Values estimated by a neural network for real and hypothetical materials:

ML-DFT-r2SCAN predicts that the (001) surface of Sr29La2O32 [I4/mmm] (from the bulk band edges) has an ionization energy of 3.72 eV.
an ML model of a learned potential predicts that amorphous Te65As15Se14Si6 has a density of 5.17 g/cm³.
ML-DFT-r2SCAN gives CrMnPt2 [#47] a formation energy of -0.58 eV/atom.
ML-DFT-r2SCAN gives amorphous zirconia with an Au3Ga metal gate (remark: a learned potential made the glass) a unrelaxed work of separation of 0.97 J/m².
ML-DFT-r2SCAN gives amorphous Y2O3-SiO2-HfO2-La2O3 (molar ratio 28.6:40.8:23.1:7.5) (remark: a learned potential made the glass) a static dielectric constant of 14.7.
ML-DFT-r2SCAN predicts that LiW2IrO8 [C2/c] (remark: without LO-TO splitting) has a highest zone-center phonon frequency of 903 cm-1.
ML-DFT-r2SCAN gives V3Ir on amorphous ZrO2 (remark: a learned potential made the glass; this method failed a lab check) an effective work function of 4.07 eV.
ML-DFT-r2SCAN gives amorphous SiO2/HfO2 with a mixed-oxide dipole layer (75% Mg, 25% Tm) (remark: a learned potential made the glass; this method failed a lab check; the HfO2 is largely crystalline) a threshold shift of -0.317 V.
ML-r2SCANh predicts that Rb3La5O8(OH)2 [#173] (remark: without LO-TO splitting) has a highest zone-center phonon frequency of 3017 cm-1.
ML-r2SCAN+rVV10 gives TlPo4Te3 [Immm] a predicted band gap of 0.00 eV.
ML-RPBE gives the (100) surface of Ac2Ce2PH8 [P4/mmm] an adsorption energy of CO by RPBE of -1.04 eV.
ML-r2SCAN+rVV10 gives BL FeBi2Se4 (remark: this method failed a lab check) a work of separation of 0.303 J/m².
ML-DFT-r2SCAN predicts that Mn2Tl3ZnP3O12 [#31] has a mean linear thermal expansion at 300 K of 12.9 ppm/K.
an ML model of the study of a defect (r2SCAN+rVV10, against HSE06's band edges) predicts that Zn-site Sm in Zn2Sn2Sb3As [#5] (remark: further charges may be stable) has a defect's formation energy in mid-gap, under the growth that favours it of 2.34 eV.
ML-DFT-HSE06 predicts that Ag12Cd11In12HfSe36 [#1] has a predicted band gap of 0.57 eV.
ML-DFT-r2SCAN predicts that LaSbS2 [#122] has a formation energy of -1.46 eV/atom.
ML-r2SCAN+rVV10 gives trititanium aluminide (0001) grown on titanium hydride (101) (remark: this method failed a lab check) a work of separation of 3.36 J/m².
ML-r2SCAN+rVV10 gives Ba12Sr4Sn9Mo3O40 [C2] a bulk modulus of 157 GPa.
ML-DFT-HSE06 predicts that amorphous Si94Mg6 oxynitride with 12% N (remark: a learned potential made the glass) has a predicted gap with tail states of 5.10 eV.
ML-DFT-HSE06 gives the (20-21) surface of AlSb [P63mc] (from the bulk band edges) an ionization energy of 5.06 eV.
ML-DFT-r2SCAN predicts that CsLiGeWN4 [#82] has a formation energy of -0.53 eV/atom.
ML-DFT-r2SCAN gives Cd4B3Au2N3O7 [P1] an electronic permittivity by r2SCAN of 4.36.
ML-DFT-r2SCAN gives the (001) surface of Dy3Na2Fe4 [C2/m] a surface energy of 0.41 J/m2.
ML-DFT-r2SCAN gives Sr4Th3O10 [#52] a shear modulus of 46.1 GPa.